Estimated by a model fitted to DFT

ML-r2SCAN+rVV10 predicts that cubic ZrRh3(111)/trigonal Ba5Nb4O15(0001) (remark: this method failed a lab check: work of separation) has an interface separation energy of 1.52 J/m^2.
ML-r2SCAN+rVV10 gives orthorhombic CsS(011)/orthorhombic GeS(100) an interface separation energy of 0.26 J/m^2.
ML-r2SCAN+rVV10 predicts that hexagonal C(0001)/orthorhombic VB(111) has an interface separation energy of 0.31 J/m^2.
ML-r2SCAN+rVV10 predicts that Imma BaAg2(011) on Im-3m Ta(110) has an interface separation energy of 1.9 J/m^2.
ML-r2SCAN+rVV10 gives orthorhombic TaB(001)/cubic YbPd(111) an interface separation energy of 3.39 J/m^2.
ML-r2SCAN+rVV10 predicts that tetragonal NbTe4(100)/rhombohedral MgCN2(01-12) (remark: this method failed a lab check: work of separation) has an interface separation energy of 0.27 J/m^2.
ML-r2SCAN+rVV10 predicts that cubic Ca(111)/rhombohedral MoS2(0001) (remark: this method failed a lab check: work of separation) has an interface separation energy of 1.4 J/m^2.
ML-r2SCAN+rVV10 predicts that orthorhombic Ta5B6(010)/hexagonal Zr5Ge3(10-10) has an interface separation energy of 4.46 J/m^2.
ML-r2SCAN+rVV10 predicts that cubic K(110)/orthorhombic Y3TaO7(100) (remark: this method failed a lab check: work of separation) has an interface separation energy of 0.99 J/m^2.
ML-r2SCAN+rVV10 predicts that orthorhombic WTe2(001)/tetragonal MoO2(101) has an interface separation energy of 0.59 J/m^2.
ML-r2SCAN+rVV10 gives cubic Mo3Si(110)/monoclinic Ta2Se3(10-1) an interface separation energy of 2.13 J/m^2.
ML-r2SCAN+rVV10 predicts that hexagonal Zr(10-10)/orthorhombic Nb5B6(010) has an interface separation energy of 4.72 J/m^2.
ML-r2SCAN+rVV10 gives P4/mbm Hf3Ge2(100) on Fd-3m Ge(100) (remark: this method failed a lab check: work of separation) an interface separation energy of 2.52 J/m^2.
ML-r2SCAN+rVV10 predicts that P6/mmm VB2(10-11) on I41/amd Mo2N(100) has an interface separation energy of 3.15 J/m^2.
ML-r2SCAN+rVV10 gives cubic Fe(110)/tetragonal CdSiAs2(110) (remark: this method failed a lab check: work of separation) an interface separation energy of 2.4 J/m^2.
ML-r2SCAN+rVV10 predicts that hexagonal YGa2(0001)/hexagonal ZnO(0001)A (remark: this method failed a lab check: work of separation) has an interface separation energy of 4.36 J/m^2.